Within ML-r2SCAN+rVV10 with HSE06 band edges, TiGe<sub>2</sub>(111) on a Se(10-10) substrate (remark: this method failed a lab check) is found to have a Schottky barrier to the valence band of 0.5 eV.
Within ML-r2SCAN+rVV10, Sn<sub>6</sub>PTe<sub>3</sub>O<sub>2</sub> in C2/m, No. 12 is found to have a cohesive energy including spin-orbit coupling of 3.4 eV atom⁻¹.
Within ML-r2SCAN and PBEsol+U, BaFeAsCl in P4/nmm, No. 129 is found to have a wavenumber of the highest-lying longitudinal polar phonon of 270 cm-1.
Within ML-r²SCAN, YSm2Rh4Zn in P2/m is found to have an absorption cross section per unit volume of a small sphere in water from 700 to 1350 nm of 4.9 μm²/μm³.
Within ML-HSE, Ba2Sr3In2Ag2Bi2 in Pc is found to have an estimated band gap including spin-orbit coupling of 0.1 eV.
Within ML-r²SCAN, Zr<sub>7</sub>MoB<sub>16</sub> in P6/mmm, No. 191 is found to have a light transmittance τ<sub>v</sub> of a 10 nm layer of 28 %.
Within ML-r2SCAN+rVV10, C<sub>16</sub>H<sub>14</sub>Cu<sub>2</sub>I<sub>2</sub>N<sub>4</sub>S<sub>2</sub> in P2<sub>1</sub>/c, No. 14 is found to have an estimated direct band gap with SOC of 1.5 eV.
KSr<sub>2</sub>ReO<sub>6</sub> in P2<sub>1</sub>/c, No. 14 was studied in ML-r2SCAN + SOC, where its spin-splitting coefficient α<sub>VB</sub> equals 0.000 eV Å.